Source of all values: a machine-learned model estimating the named method's output, not calculations or measurements. Some random noise has been added.

In the ML-predicted r²SCAN description of the Co interstitial placed at the Sc3In-on-Si(110) interface (remark: an idealized interface), the bulk-to-interface segregation energy is -1.92 eV.
Modelling the vacancy-zinc pair (V_Si–Zn_i) in zinc blende GeSi (No. 216, ordered alloy structure) with ML-predicted HSE06, one finds that the E_b for neutral pair from neutral constituents (energy released on pairing) is about 4.1 eV.
ML-predicted r²SCAN+rVV10 predicts the relaxed work of separation (impurity left on the energetically preferred surface) for Pd(001) on PbF2(111) with 13.3 Cl atoms per square nanometre between them (remark: this method failed a lab check: a work of adhesion's change between two substrates) to be 0.6 J/m^2.
In the ML-predicted r²SCAN description of the V(110)/K-terminated KMgF3(001) interface after the addition of S at 0.19 monolayer coverage (remark: not checked against measurements), the relaxed work of separation (cost per unit area of detaching the film, with the impurity on the more favourable face) is 0.0 J/m^2.
The table lists the ML-predicted r²SCAN dopant segregation energy (positive if the dopant prefers the semiconductor interior to every interface site) for one B atom in place of a host Si atom at the interface of SiO2 on Si(001) (remark: an idealized interface; a learned potential made the glass) as about -0.7 eV.
Density functional theory with ML-predicted r²SCAN puts the interfacial work of separation (both surfaces relaxed, impurity retained by the one that binds it more strongly) for the Pt(111)/rutile-structured GeO2(101) boundary decorated with 11.9 Al atoms per square nanometre (remark: not checked against measurements) at 3.25 J/m^2.
ML-predicted HSE06 puts the binding energy (positive if they attract) (between neutral defects) for Ca on Si's site next to Cr on Ge's site in zinc-blende SiGe (F-43m, an ordered alloy) at 2.24 eV.
[ML-predicted HSE06] The binding energy (positive if they attract) (between neutral defects) for Ga on Zr's site next to P on O's site in ZrSiO4 (I41/amd) is 2.84 eV.
The ML-predicted r²SCAN best-site segregation energy (interface minus semiconductor interior) for Cu on Ge(110) with the Te_Ge substitutional defect at the interface (remark: an idealized interface) is -1.97 eV.
Entry for substitutional B on the W site as a nearest neighbour of a single C atom replacing S in single-layer WS2 (remark: all defects neutral): ML-predicted HSE06 defect-pair binding energy = about 1.7 eV.
ML-predicted r²SCAN puts the segregation energy per atom (most stable interface position minus a position inside the semiconductor) for the LaSn3/Si(110) heterointerface hosting the Cu interstitial (remark: an idealized interface) at -2.0 eV.
The ML-predicted r²SCAN segregation energy per dopant atom for the PtGe2/Ge(111) heterointerface hosting Mo at an interstitial site (remark: an idealized interface) is about -2.81 eV.
Turning to a pair made of Sb at the O position and vanadium at the N position in N2OSi2 (Cmc21), the ML-predicted HSE06 binding energy for neutral defects (> 0 is attractive) amounts to about 0.7 eV.
Applied to Cd(0001) on B-terminated NbB2(0001) with 12.0 N atoms per square nanometre where the two meet (remark: not checked against measurements), ML-predicted r²SCAN gives the work of separation (relaxed, with the impurity staying on whichever surface gives the lower energy) as about 0.3 J/m^2.
With exchange and correlation described by ML-predicted r²SCAN+rVV10, the relaxed film-substrate work of separation for the Al3Sc(111)-on-ZrC(001) interface carrying 1.4e15 F atoms per square centimetre (remark: this method has passed no lab check, and failed one on pairs that react) is 1.4 J/m^2.
